ML estimates for known or invented materials:

Au3Ca2NiSb4 (space group P-1, triclinic) by ML-DFT-r2SCAN → LSPR quality factor −ε′/ε″ (λ = 633 nm) 0.03
Ga2La3Ni10Pd3 (space group P-1, triclinic) by ML-DFT-r2SCAN → LSPR quality factor −ε′/ε″ (λ = 633 nm) 0.29
W2Pd6In (space group C2/m) by ML-DFT-r2SCAN → LSPR quality factor −ε′/ε″ (λ = 633 nm) 0.09
ZrSc10Ag2IrPb6 (space group P63/mcm) by ML-DFT-r2SCAN → LSPR quality factor −ε′/ε″ (λ = 633 nm) 0.01
Ge4Rh2Sr (space group Pm, monoclinic) by ML-DFT-r2SCAN → LSPR quality factor −ε′/ε″ (λ = 633 nm) 0.06
Ge2N22Sn17V8 (space group C2/m, monoclinic) by ML-DFT-r2SCAN → LSPR quality factor −ε′/ε″ (λ = 633 nm) 0.08
HfMnAs2 (space group P4/nmm) by ML-DFT-r2SCAN → LSPR quality factor −ε′/ε″ (λ = 633 nm) 0.08
AgLa5Zn4 (space group P4/mmm, tetragonal) by ML-DFT-r2SCAN → LSPR quality factor −ε′/ε″ (λ = 633 nm) 0.26
Au3B4CuNi12ScZr3 (space group P1, triclinic) by ML-DFT-r2SCAN → LSPR quality factor −ε′/ε″ (λ = 633 nm) 0.08
Ag2Au2Cu11Zn8 (space group I-4m2, tetragonal) by ML-DFT-r2SCAN → LSPR quality factor −ε′/ε″ (λ = 633 nm) 2.78
Au6CaPt6 (space group Immm, orthorhombic) by ML-DFT-r2SCAN → LSPR quality factor −ε′/ε″ (λ = 633 nm) 0.42
Pt5Zn4Al (space group P4/mmm) by ML-DFT-r2SCAN → LSPR quality factor −ε′/ε″ (λ = 633 nm) 0.43
Cu2InSr (space group R-3m, rhombohedral) by ML-DFT-r2SCAN → LSPR quality factor −ε′/ε″ (λ = 633 nm) 1.09
Mg2TaTi (space group P4mm, tetragonal) by ML-DFT-r2SCAN → LSPR quality factor −ε′/ε″ (λ = 633 nm) 0.12
BaHf2LaN4 (space group R-3m, rhombohedral) by ML-DFT-r2SCAN → LSPR quality factor −ε′/ε″ (λ = 633 nm) 0.00
BiCa2Ge3Pd4 (space group P-4m2, tetragonal) by ML-DFT-r2SCAN → LSPR quality factor −ε′/ε″ (λ = 633 nm) 1.04
Ge5Li9Mn9Pt4Sn6 (space group Pn-3m, cubic) by ML-DFT-r2SCAN → LSPR quality factor −ε′/ε″ (λ = 633 nm) 0.07
HfBi2Au6 (space group R-3m) by ML-DFT-r2SCAN → LSPR quality factor −ε′/ε″ (λ = 633 nm) 0.27
InZn6 (space group P4/nbm, tetragonal) by ML-DFT-r2SCAN → LSPR quality factor −ε′/ε″ (λ = 633 nm) 1.45
NiPd3Sn (space group C2/c, monoclinic) by ML-DFT-r2SCAN → LSPR quality factor −ε′/ε″ (λ = 633 nm) 0.41
Sr3Pd4Sb2 (space group I-4) by ML-DFT-r2SCAN → LSPR quality factor −ε′/ε″ (λ = 633 nm) 0.08
SrMgAg4Sn2 (space group R-3m) by ML-DFT-r2SCAN → LSPR quality factor −ε′/ε″ (λ = 633 nm) 0.16
La2Pd7Rh3 (space group P2/m, monoclinic) by ML-DFT-r2SCAN → LSPR quality factor −ε′/ε″ (λ = 633 nm) 0.30
AlLa3Pt3 (space group Cmcm, orthorhombic) by ML-DFT-r2SCAN → LSPR quality factor −ε′/ε″ (λ = 633 nm) 0.46
Ag2CdLu (space group Fm-3m, cubic) by ML-DFT-r2SCAN → LSPR quality factor −ε′/ε″ (λ = 633 nm) 1.66
GaGeMgPt2 (space group P4/nmm, tetragonal) by ML-DFT-r2SCAN → LSPR quality factor −ε′/ε″ (λ = 633 nm) 0.58
AgNi7Si2Y7Zn (space group P1, triclinic) by ML-DFT-r2SCAN → LSPR quality factor −ε′/ε″ (λ = 633 nm) 0.14
Ca3Na5Ni (space group P-62m, hexagonal) by ML-DFT-r2SCAN → LSPR quality factor −ε′/ε″ (λ = 633 nm) 2.76
Sr3Li2Zn9 (space group Immm) by ML-DFT-r2SCAN → LSPR quality factor −ε′/ε″ (λ = 633 nm) 0.87
Cu13SnSr2Zr8 (space group P2/m, monoclinic) by ML-DFT-r2SCAN → LSPR quality factor −ε′/ε″ (λ = 633 nm) 0.11
GaPtRhSr (space group P-43m, cubic) by ML-DFT-r2SCAN → LSPR quality factor −ε′/ε″ (λ = 633 nm) 0.17
Co2In2Pd (space group C2/m, monoclinic) by ML-DFT-r2SCAN → LSPR quality factor −ε′/ε″ (λ = 633 nm) 0.24